Neural-network predictions for known or invented materials:

ML-HSEsol run on Y2TiO5 [Cmc2_1] (remark: without LO-TO splitting) finished: highest phonon wavenumber at q = 0 (without LO–TO splitting) = 798 cm^-1
ML-r²SCAN run on In3Mo2S7 [P-6] (remark: without LO-TO splitting) finished: highest phonon wavenumber at q = 0 (without LO–TO splitting) = 401 cm^-1